- SrRu2GeP (space group I4mm): ML-DFT-r2SCAN avg. Im ε_inter for λ from 800 to 2500 nm 13.6
- Ba4Sr26Bi3Sb3Rh6 (space group #156): ML-DFT-r2SCAN spectral position of the reflectivity minimum 525 nm
- La2ZrS5 (space group #62): ML-r2SCAN+rVV10 elastic modulus 109 GPa
- TiNbZnFe (space group #123): ML-DFT-r2SCAN density of states at the Fermi energy 0.571 per eV per atom